Approximate values from a learned model:

## cubic SnMg3 (Pm-3m)
ML-r2SCAN results
ωp: 6.98 eV

## Pt3Ga7 (Im-3m)
ML-r2SCAN results
ωp: 4.54 eV

## LaPt3CuB (P6/mmm)
ML-r2SCAN results
ωp: 4.27 eV

## tetragonal CuCo7FeMnO10 (P4/mmm)
ML-r2SCAN+U results
ωp: 1.53 eV

## Sr10Mg3Al10Pd2 (C2/m)
ML-r2SCAN results
ωp: 2.24 eV

## tetragonal ScNi4Ti5 (P4/mmm)
ML-r2SCAN results
ωp: 3.49 eV

## TaTi5Ga2BN3 (R-3m)
ML-r2SCAN results
plasma energy ħω_p (r2SCAN): 3.31 eV

## monoclinic SnIn4Mg3 (C2/m)
ML-r2SCAN results
ωp: 7.61 eV

## tetragonal PtRu4Sc5 (P4/mmm)
ML-r2SCAN results
ωp: 5.98 eV

## orthorhombic Pu2HgF7 (Cmmm)
ML-r2SCAN results
ωp: 0.66 eV

## orthorhombic Al2PtY (Cmcm)
ML-r2SCAN results
ωp: 4.08 eV

## Sr4Sc3RuO12 (P4/mmm)
ML-r2SCAN+U results
ωp: 1.02 eV